Approximate values: calculated results with some random noise added.

For a system consisting of the heterojunction formed by Si0.75Ge0.25 on (110)-oriented Si (remark: the alloy is an ordered stand-in), the approximate DFT-r2SCAN valence band offset (Si0.75Ge0.25 less Si) is about 0.08 eV.
If approximate r2SCAN+rVV10 with HSE06 band edges is used for the 2D heterostructure LaOI/In2Se3-tet, the resulting electron barrier from the lower sheet into the upper is 1.28 eV.
For the F(O)-Si(La) complex in hexagonal La2O3 (remark: a level of F_O(0) may be missing), the binding energy (positive if they attract) (between neutral defects) expected from approximate DFT-HSE06 is about 1.04 eV.
Entry for the Hf(La)-v(La) complex in A-La2O3 (remark: the host may rearrange around v_La(0)): approximate DFT-HSE06 binding energy (positive if they attract) (Fermi level at the host's own trapped hole's level) = about 0.55 eV.
Approximate DFT-HSE06 metastable transition level below conduction band (-1/-2) for the P(Te)-H(i) complex in TeZn: 0.9 eV.
The approximate DFT-r2SCAN data give the segregation energy per defect for a (10-14) grain boundary in Ru with S for its roomy atom and S for its tight atom as about -2.41 eV.
The approximate r2SCAN+rVV10 with HSE06 band edges data give the hole barrier from the lower sheet into the upper for the 2D heterostructure HgI2/GaS (remark: this method failed a lab check: barrier for holes) as -0.6 eV.
Q: What is the approximate DFT-HSE06 binding energy (positive if they attract) (between neutral defects) for F on C's site next to Ge on Si's site in 4H-SiC (P63mc)? A: about 0.24 eV.
Property: upper bound on the migration barrier (in all three dimensions); system: interstitial copper diffusion in trigonal O2Si (P3221, trigonal, α-quartz, q = +1); approximate DFT-r2SCAN value: about 0.49 eV.
At the approximate DFT-r2SCAN level, the segregation energy (from the interior of Si0.5Ge0.5) for substitutional Sb on Ge or Si sites at the Si0.5Ge0.5/Ge(001) interface (incorporated dose: 1.55x10^14 at/cm2) (remark: the alloy is an ordered stand-in) is about 0.10 eV.
[approximate DFT-HSE06] The migration barrier (along [0 1 0]) for interstitial sodium diffusion in monoclinic Al2O3 (C2/m, monoclinic, θ-phase, q = +1) is about 0.4 eV.
Approximate PBE0 puts the transition level above valence band (+2/0) for the Hf(La)-Hf(La) complex in hexagonal La2O3 (P-3m1, trigonal) at 4.97 eV.
Result for Si0.5Ge0.5 contacted by amorphous Ti0.50(Si,Ge)0.50 (sample 21) with In in place of Ge at site 3 of plane 2 (neighboring atoms: 3 Ge, 1 Si), approximate r2SCAN (Ansatz, unrelaxed, spin orbit: False) level, segregation energy from the bulk: -0.66 eV.
Using approximate DFT-r2SCAN, we find that the vacancy formation energy for Ag migration by the vacancy mechanism in Al (Fm-3m, fcc, on Al's site, paired with a vacancy of Al) is about 1.3 eV.
For a system consisting of diffusion of tungsten-site molybdenum via tungsten vacancies in W, the approximate DFT-r2SCAN top of the highest hop in which the guest moves is about 1.50 eV.
Result for W on Hf's site next to a vacancy of Zr in HfZrO4 (Pc, an ordered alloy) (remark: a level of W_Hf–v_Zr may be missing), approximate DFT-HSE06 level, metastable transition level above valence band (-1/-2): 1.5 eV.
The value we adopt for the approximate DFT-HSE06 transition level below conduction band (+1/-1) of the P(Si)-O(i) complex in 4H-CSi is about 0.8 eV.
